ML estimates for materials that may not exist (not simulated directly)

With ML-DFT (r2SCAN), we obtain for Sc5CrSnBi2Os (space group P3m1) a spin polarisation at Fermi level of -8 %.
With ML-DFT (r2SCAN), we obtain for K2NaZrSeBrF4 (space group I4mm) a mean sound speed of 2.3 km/s.
With ML-DFT (r2SCAN), we obtain for AcCuNbO (space group P4/nmm) an interband ε2 (0.75 eV) of 18.
Calculations on MnNi10 (space group C2/m) with ML-DFT (r2SCAN) yield a Debye temperature of 503 K.